Q: What does ML-DFT (r2SCAN) give for Y2Ni2Bi (space group #65)?
A: The shear modulus of elasticity is 31 GPa.

Q: What does ML-r2SCAN+rVV10 give for K2PdPt3S6 (space group #44) (temp. 300 K)?
A: The κ_lat without phonon-isotope scattering is 2.1 W m-1 K-1.

Q: What does ML-hybrid DFT (HSE06) give for Nd3(BO3)S3 (space group P-1)?
A: The ε∞ is 5.2.

Q: What does ML-hybrid DFT (HSE06) give for NiGeP (space group #14)?
A: The estimated energy band gap is 0.0 eV.